Machine-learning estimates, not calculations

Crystal, Theory, Remark, W_sep [J/m2]
film of NiSb2(101) (Pnnm) on La(0001) (P63/mmc), ML-r²SCAN+rVV10, -, 2.53
film of LaRh2(100) (Fd-3m) on CdSnAs2(100) (I-42d), ML-r²SCAN+rVV10, this method failed a lab check: work of separation, 2.29
film of PrOI(001) (P4/nmm) on InF3(11-20) (R-3c), ML-r²SCAN+rVV10, -, 0.42
Pb(001)/LiCl(001) interface, ML-r²SCAN+rVV10, this method failed a lab check: a work of adhesion's change between two substrates, 0.27
R-3m CdCl2(0001) on R-3 SbI3(0001), ML-r²SCAN+rVV10, -, 0.18
P63/mmc InSe(0001) on I4/mmm Th2N2Te(101), ML-r²SCAN+rVV10, -, 0.5
film of FePt(101) (P4/mmm) on TiSe2(0001) (P-3m1), ML-r²SCAN+rVV10, -, 1.09
film of BaTiO3(100) (Amm2) on Si(110) (Fd-3m), ML-r²SCAN+rVV10, -, 1.68
film of Al(100) (Fm-3m) on NbRuSb(110) (F-43m), ML-r²SCAN+rVV10, this method failed a lab check: work of separation, 2.65
film of SrPd5(0001) (P6/mmm) on Ho(0001) (P63/mmc), ML-r²SCAN+rVV10, -, 4.52
film of ScSi(010) (Cmcm) on ZrRu(111) (Pm-3m), ML-r²SCAN+rVV10, -, 3.65
film of FePt(100) (P4/mmm) on Ti2InN(10-10) (P63/mmc), ML-r²SCAN+rVV10, -, 2.88
film of MnPt(101) (P4/mmm) on Ti2N(110) (P42/mnm), ML-r²SCAN+rVV10, -, 3.77
film of YNiSb(110) (F-43m) on ZnTe(100) (F-43m), ML-r²SCAN+rVV10, -, 1.23
film of Ag2SO4(011) (Fddd) on NaBr(110) (Fm-3m), ML-r²SCAN+rVV10, -, 0.94
Cmmm Ta5B6(010) on Fm-3m KBr(100), ML-r²SCAN+rVV10, this method failed a lab check: work of separation, 0.46